Estimates, from a fitted model

The standard ML-estimated fundamental band gap of Hg0.2Ba1.612H2.618Br is 2.98 eV.
Re: ML-estimated band gap of BaSiP2O8
It's 8.40 eV.
Subject: CsAl0.2W1.8O6 ML-estimated bandgap
Hi, the value is 3.3 eV.
Na2TeCl6 has an ML-estimated band gap of 2.63 eV.